ML-DFT-r2SCAN gives Co2AlB2 (I41/amd, tetragonal) a plasma frequency ω_p of 3.1 eV. ML-r²SCAN+rVV10 predicts that La3Au2Ge4 (C2/m) has a plasma frequency ω_p of 2.7 eV. ML-DFT-r2SCAN predicts that Fe2IrB (Cmcm, orthorhombic) has a plasma frequency ω_p of 4.1 eV. ML-DFT-r2SCAN predicts that Al6Fe4Si3Ag8 (Pm, monoclinic) has a plasma frequency ω_p of 2.8 eV. ML-r²SCAN+rVV10 predicts that Y5GaTe5 (C2/m, monoclinic) has a plasma frequency ω_p of 1.1 eV. ML-DFT-r2SCAN predicts that Mg5Cl (P6/mmm, hexagonal) has a plasma frequency ω_p of 5.4 eV. ML-DFT-r2SCAN predicts that Y9Sc3Cr2Ge7 (Immm) has a plasma frequency ω_p of 1.4 eV. ML-DFT-r2SCAN gives Hf3Ta4Ga2Fe2Ni13 (Fmmm, orthorhombic) a plasma frequency ω_p of 2.4 eV. ML-DFT-r2SCAN gives Ir6V2Cr (Cmc21, orthorhombic) a plasma frequency ω_p of 3.0 eV. ML-DFT-r2SCAN predicts that BaYMnS4 (Cmcm, orthorhombic) has a plasma frequency ω_p of 1.5 eV. ML-DFT-r2SCAN predicts that Ti2Ni4Al3 (P-3m1, trigonal) has a plasma frequency ω_p of 2.8 eV. ML-DFT-r2SCAN predicts that Ni2CuB (Cmcm, orthorhombic) has a Drude plasma frequency calculated with r2SCAN of 4.8 eV. ML-DFT-r2SCAN gives Zr3Sc2Mn4Co3C5 (Pm, monoclinic) a plasma frequency ω_p of 1.6 eV. ML-DFT-r2SCAN predicts that Ti4AlIn2Ag4Pt5 (Fmm2, orthorhombic) has a plasma frequency ω_p of 2.4 eV. ML-DFT-r2SCAN gives PdBiO4 (Pm-3m, cubic) a plasma frequency ω_p of 3.1 eV. ML-DFT-r2SCAN gives La7Mo2Ge2 (Imm2, orthorhombic) a plasma frequency ω_p of 1.5 eV. ML-DFT-r2SCAN predicts that Y3Au4In7 (C2/m, monoclinic) has a plasma frequency ω_p of 3.6 eV. ML-DFT-r2SCAN gives Sr4Zn2AgGe2Au (Cc, monoclinic) a plasma frequency ω_p of 2.0 eV. ML-DFT-r2SCAN predicts that LaMgAg4Ga2 (R-3m) has a plasma frequency ω_p of 5.1 eV. ML-DFT-r2SCAN predicts that In2Si (C2/m, monoclinic) has a plasma frequency ω_p of 7.2 eV. ML-DFT-r2SCAN predicts that Y3Ag3Pd4C2 (P2/m, monoclinic) has a plasma frequency ω_p of 3.4 eV. ML-DFT-r2SCAN gives Sc4ZnSn3 (Pmma, orthorhombic) a plasma frequency ω_p of 2.9 eV. ML-DFT-r2SCAN gives ThYPt2P2 (P63/mmc, hexagonal) a plasma frequency ω_p of 3.4 eV. ML-DFT-r2SCAN predicts that Ti2Rh2Sn (P4/mbm) has a plasma frequency ω_p of 2.8 eV.